Values estimated by a neural network for materials that may not exist:

[ML-rev-vdW-DF2] FrAgI4 (C2/c): formation energy from the elements = -0.5 eV/atom
[ML-r2SCAN] Lu2TlInO6 (P1): formation energy from the elements = -2.6 eV/atom
[ML-r2SCAN] CaNiGa4 (I4/m, no. 87): formation energy from the elements = -0.4 eV/atom
[ML-r2SCAN] Hf2Ti4NbZn2N3 (R3m, no. 160): formation energy from the elements = -1.1 eV/atom
[ML-r2SCAN] Sr6IrCu2 (Immm, no. 71): formation energy from the elements = -0.1 eV/atom
[ML-r2SCAN+rVV10] Fr2Rb4Fe2O5 (P42/mnm, no. 136): formation energy from the elements = -1.4 eV/atom
[ML-r2SCAN+rVV10] C4H12I2O13Si6 (C2/c, no. 15): formation energy from the elements = -1.5 eV/atom
[ML-r2SCAN+rVV10] Sc12In3AuSe16 (P-6m2): formation energy from the elements = -1.7 eV/atom